Approximate values from a learned model for possibly hypothetical materials (not simulated directly).

With ML-r2SCAN with hybrid band edges, we obtain for an amorphous Nb0.7Er0.3O2.2/Si gate stack (remark: a learned potential made the glass; this method failed a lab check; 4f levels left out) a conduction band discontinuity (insulator relative to the semiconductor) of 0.4 eV.
Calculations on an amorphous Nd2Zr2O7/4H-SiC gate stack with ML-r2SCAN with hybrid band edges (remark: a learned potential made the glass; this method failed a lab check; 4f levels left out) yield a conduction band discontinuity (insulator relative to the semiconductor) of 0.2 eV.
Calculations on amorphous In0.8Hf0.2O1.6 on GaN with ML-r2SCAN with hybrid band edges (remark: a learned potential made the glass; this method failed a lab check) yield a conduction band discontinuity (insulator relative to the semiconductor) of -1.1 eV.
Calculations on an amorphous Zr0.9Sc0.1O1.19N0.51/GaN gate stack with ML-r2SCAN with hybrid band edges (remark: a learned potential made the glass; this method failed a lab check) yield a conduction band discontinuity (insulator relative to the semiconductor) of 0.7 eV.
Calculations on an amorphous Hf0.6La0.4O1.8/GaAs gate stack with ML-r2SCAN with hybrid band edges (remark: a learned potential made the glass; this method failed a lab check) yield a conduction band discontinuity (insulator relative to the semiconductor) of 2.1 eV.
With ML-r2SCAN with hybrid band edges, we obtain for an amorphous Ti0.8Ta0.2O2.1/4H-SiC gate stack (remark: a learned potential made the glass; this method failed a lab check) a conduction band discontinuity (insulator relative to the semiconductor) of -0.3 eV.
Calculations on amorphous Lu0.6Ga0.4O1.09N0.27 on GaN with ML-r2SCAN with hybrid band edges (remark: a learned potential made the glass; this method failed a lab check) yield a conduction band discontinuity (insulator relative to the semiconductor) of 0.8 eV.
With ML-r2SCAN with hybrid band edges, we obtain for amorphous Ga0.8Mg0.2O1.02N0.25 on GaN (remark: a learned potential made the glass; this method failed a lab check) a conduction band discontinuity (insulator relative to the semiconductor) of 0.3 eV.